Machine-learning estimates, not calculations

ML-predicted r2SCAN predicts that diffusion of interstitial Br in O2 Ti1 (space group I4₁/amd, tetragonal) (anatase, charge state +3) has a migration barrier of 1.28 eV.
ML-estimated r2SCAN gives Ga migration by the interstitial mechanism in ZnO (space group P63mc) (wurtzite, charge +1) a migration barrier of 0.74 eV.
ML-estimated HSE06 gives vacancy-assisted diffusion of substitutional Ti on Si sites in C1 Si1 (space group F4̄3m, cubic) (3C, charge state -2) a migration barrier of 4.06 eV.
ML-estimated HSE06 gives diffusion of interstitial Si in Al1 As1 (space group F4̄3m, cubic) (zinc-blende, charge state -2) a migration barrier of 1.13 eV.
estimated r2SCAN gives diffusion of interstitial Al in O2 Zr1 (space group P2₁/c, monoclinic) (monoclinic, charge state +3) a migration barrier of 2.22 eV.
ML-predicted HSE06 gives diffusion of interstitial Cr in Ga1 N1 (space group P6₃mc, hexagonal) (wurtzite, charge state +1) a migration barrier of 1.53 eV.
surrogate r2SCAN gives diffusion of interstitial Br in Cu2 O1 (space group Pn3̄m, cubic) (cuprite, charge state +1) a migration barrier of 0.69 eV.
surrogate r2SCAN gives diffusion of interstitial W in Li1 O3 Ta1 (space group R3c, rhombohedral) (rhombohedral, charge state +4) a migration barrier of 3.26 eV.
estimated r2SCAN predicts that diffusion of interstitial Ni in Si (space group Fd3̄m, cubic) (diamond-cubic, charge state +2) has a migration barrier of 0.53 eV.
ML-r2SCAN gives diffusion of interstitial As in O3 Sc2 (space group Ia3̄, cubic) (bixbyite, charge state +3) a migration barrier of 1.95 eV.
estimated r2SCAN gives diffusion of interstitial Cr in F3 Y1 (space group Pnma, orthorhombic) (orthorhombic, charge state +3) a migration barrier of 1.92 eV.
ML-predicted HSE06 gives diffusion of interstitial Nb in Ge (space group Fd3̄m, cubic) (diamond-cubic, charge state +1) a migration barrier of 1.34 eV.
estimated r2SCAN gives vacancy-assisted diffusion of substitutional I on O sites in Mg1 O1 (space group Fm3̄m, cubic) (rock-salt, charge state +1) a migration barrier of 4.57 eV.
ML-predicted r2SCAN gives diffusion of interstitial Cu in Ga1 P1 (space group F4̄3m, cubic) (zinc-blende, charge state +2) a migration barrier of 0.54 eV.
ML-estimated r2SCAN predicts that diffusion of interstitial Mn in As2 Ga1 In1 (space group P4̄m2, tetragonal) (ordered zinc-blende, charge state +3) has a migration barrier of 0.84 eV.
ML-predicted r2SCAN gives Fe migration by the interstitial mechanism in ZnTe (space group F-43m) (zinc-blende, charge +2) a migration barrier of 0.58 eV.
estimated r2SCAN gives vacancy-assisted diffusion of substitutional Be on Ti sites in Si2 Ti1 (space group Fddd, orthorhombic) (C54) a migration barrier of 3.37 eV.
estimated HSE06 predicts that diffusion of interstitial Cu in Hf1 O2 (space group Pca2₁, orthorhombic) (polar orthorhombic, charge state -1) has a migration barrier of 1.13 eV.
ML-predicted r2SCAN predicts that diffusion of interstitial Sb in Hf1 O4 Si1 (space group I4₁/amd, tetragonal) (zircon-type, charge state 0) has a migration barrier of 0.46 eV.
estimated r2SCAN gives diffusion of interstitial Ti in N4 Si3 (space group P6₃/m, hexagonal) (β-phase, charge state 0) a migration barrier of 0.62 eV.
ML-predicted r2SCAN gives vanadium migration by the interstitial mechanism in LaAlO3 (space group R-3c) (rhombohedral, charge +3) a migration barrier of 1.88 eV.
ML-r2SCAN predicts that diffusion of interstitial Ru in F1 O1 Y1 (space group R3̄m, rhombohedral) (rhombohedral, charge state +1) has a migration barrier of 2.25 eV.
estimated r2SCAN gives vacancy-assisted diffusion of substitutional P on Ag sites in Ag (space group Fm3̄m, cubic) (fcc) a migration barrier of 0.51 eV.
estimated r2SCAN predicts that diffusion of interstitial Sb in Se1 Zn1 (space group F4̄3m, cubic) (zinc-blende, charge state +1) has a migration barrier of 0.62 eV.
ML-HSE06 predicts that vacancy-assisted diffusion of substitutional Mo on Ga sites in Ga1 Sb1 (space group F4̄3m, cubic) (zinc-blende, charge state -2) has a migration barrier of 1.87 eV.
ML-HSE06 gives P migration by the interstitial mechanism in Al2O3 (space group R-3c) (corundum, charge +1) a migration barrier of 1.87 eV.
ML-r2SCAN predicts that diffusion of interstitial Te in O2 Sn1 (space group P4₂/mnm, tetragonal) (rutile, charge state +6) has a migration barrier of 1.96 eV.
surrogate r2SCAN predicts that Hf migration by the interstitial mechanism in ZrSiO4 (space group I41/amd) (zircon-type, charge +4) has a migration barrier of 1.11 eV.
estimated r2SCAN gives W migration by the vacancy mechanism in Ga2O3 (space group C2/m) (β-phase, on Ga's site, paired with a vacancy of Ga, charge -2) a migration barrier of 2.57 eV.
ML-r2SCAN gives diffusion of interstitial Ni in In1 P1 (space group F4̄3m, cubic) (zinc-blende, charge state 0) a migration barrier of 0.76 eV.
ML-estimated r2SCAN predicts that vacancy-assisted diffusion of substitutional N on S sites in S1 Zn1 (space group F4̄3m, cubic) (zinc-blende, charge state +3) has a migration barrier of 1.75 eV.
ML-estimated r2SCAN gives Cu migration by the interstitial mechanism in HfZrO4 (space group Pc) (ordered ferroelectric, charge 0) a migration barrier of 1.25 eV.